Machine-learning estimates, not calculations

surrogate r2SCAN+rVV10 gives the R3̄c LaCuO₃(011̄2)/F4̄3m beryllium selenide (110) interface (remark: this method failed a lab check: work of separation) an ideal work of separation of 1.79 J m-2.
surrogate r2SCAN+rVV10 predicts that Fm-3m RbCl(100) on P-3m1 HfSe2(0001) has an ideal work of separation of 0.22 J m-2.
surrogate r2SCAN+rVV10 gives the C2/m tantalum diantimonide (001)/Fm3̄m barium fluoride (110) interface (remark: this method failed a lab check: work of separation) an ideal work of separation of 0.98 J m-2.
surrogate r2SCAN+rVV10 gives the P6₃/mmc cadmium(101̄0)/P6₃/mmc lithium peroxide (0001) interface (remark: this method failed a lab check: work of separation) an ideal work of separation of 0.84 J m-2.
surrogate r2SCAN+rVV10 gives P4/mmm NbRu(110) on Pnma AlO2H(100) (remark: this method failed a lab check: work of separation) an ideal work of separation of 1.21 J m-2.
surrogate r2SCAN+rVV10 predicts that P213 PtAl(100) on P-3m1 PtSe2(0001) has an ideal work of separation of 0.93 J m-2.
surrogate r2SCAN+rVV10 predicts that the P3̄m1 Ni₂In₃(101̄0)/Pm3̄m tetrairon nitride (100) interface has an ideal work of separation of 3.59 J m-2.
surrogate r2SCAN+rVV10 gives the Pnma iron monoboride (210)/Fm3̄m rhodium(100) interface an ideal work of separation of 4.58 J m-2.
surrogate r2SCAN+rVV10 gives the Fm3̄m indium monotelluride (111)/Fm3̄m potassium fluoride (100) interface (remark: this method failed a lab check: work of separation) an ideal work of separation of 0.22 J m-2.
surrogate r2SCAN+rVV10 predicts that Fm-3m InTe(100) on I-43m Ca4Al6O13(100) (remark: this method failed a lab check: work of separation) has an ideal work of separation of 0.59 J m-2.
surrogate r2SCAN+rVV10 gives Pnma IrGe(011) on Fd-3m Bi2Sn2O7(110) (remark: this method failed a lab check: work of separation) an ideal work of separation of 1.26 J m-2.
surrogate r2SCAN+rVV10 gives P42/mnm Ti2N(110) on P6/mmm YbSi2(11-20) an ideal work of separation of 3.26 J m-2.
surrogate r2SCAN+rVV10 gives the Fm3̄m platinum(111)/P3̄m1 BaMg₂P₂(0001) interface (remark: this method failed a lab check: work of separation) an ideal work of separation of 2.51 J m-2.
surrogate r2SCAN+rVV10 predicts that the I4/mcm Zr₂Ni(211)/I4/mmm indium(001) interface has an ideal work of separation of 2.9 J m-2.
surrogate r2SCAN+rVV10 gives the Pnma bismuth trifluoride (010)/F4̄3m yttrium platinum antimonide (100) interface an ideal work of separation of 1.04 J m-2.
surrogate r2SCAN+rVV10 predicts that Pm-3m LaSn3(111) on P3221 CaIr2P2(0001) (remark: this method failed a lab check: work of separation) has an ideal work of separation of 2.02 J m-2.
surrogate r2SCAN+rVV10 predicts that the Fm3̄m copper(111)/Pa3̄ palladium diarsenide (100) interface has an ideal work of separation of 2.24 J m-2.
surrogate r2SCAN+rVV10 predicts that a lithium(110)/orthorhombic perovskite-type calcium titanate (001) stack (remark: this method failed a lab check: a work of adhesion's change between two substrates) has an ideal work of separation of 1.28 J m-2.
surrogate r2SCAN+rVV10 predicts that P4/nmm LiOH(001) on I222 Ag2BaSnS4(001) has an ideal work of separation of 0.21 J m-2.
surrogate r2SCAN+rVV10 gives the P4/nmm praseodymium oxyiodide (001)/P4̄3m copper niobium selenide (100) interface an ideal work of separation of 0.44 J m-2.
surrogate r2SCAN+rVV10 predicts that the Im3̄m niobium(110)/Fm3̄m niobium nitride (100) interface has an ideal work of separation of 3.18 J m-2.
surrogate r2SCAN+rVV10 predicts that the P6/mmm niobium diboride (101̄1)/I4₁/amd tin(100) interface has an ideal work of separation of 1.6 J m-2.
surrogate r2SCAN+rVV10 gives the Fm3̄m gold(110)/P3̄m1 actinium oxide (011̄1) interface (remark: this method failed a lab check: work of separation) an ideal work of separation of 1.37 J m-2.
surrogate r2SCAN+rVV10 gives I4/mmm Na4OI2(001) on R-3m SrCeN2(10-14) an ideal work of separation of 0.36 J m-2.
surrogate r2SCAN+rVV10 gives the Fm3̄m titanium nitride (100)/R3̄ calcium hexafluoroplatinate (112̄0) interface (remark: this method failed a lab check: work of separation) an ideal work of separation of 2.63 J m-2.
surrogate r2SCAN+rVV10 predicts that P63/mmc Co(10-11) on P63/mmc La(0001) has an ideal work of separation of 3.34 J m-2.
surrogate r2SCAN+rVV10 predicts that P63/mmc Zn(0001) on Fm-3m Al(110) has an ideal work of separation of 1.34 J m-2.
surrogate r2SCAN+rVV10 predicts that the P6/mmm tantalum diboride (101̄1)/Fm3̄m hafnium oxide (110) interface (remark: this method failed a lab check: work of separation) has an ideal work of separation of 1.62 J m-2.
surrogate r2SCAN+rVV10 gives the Fm3̄m cobalt(100)/R3̄m SnSb₂Te₄(0001) interface (remark: this method failed a lab check: work of separation) an ideal work of separation of 1.91 J m-2.
surrogate r2SCAN+rVV10 predicts that the Pm3̄m AuZn(100)/Fm3̄m dysprosium dihydride (111) interface has an ideal work of separation of 2.29 J m-2.
surrogate r2SCAN+rVV10 gives the P3̄m1 titanium ditelluride (0001)/R3̄m RbHoSe₂(0001) interface (remark: this method failed a lab check: work of separation) an ideal work of separation of 0.26 J m-2.
surrogate r2SCAN+rVV10 predicts that F-43m InAs(110) on Fm-3m CaF2(110) has an ideal work of separation of 0.32 J m-2.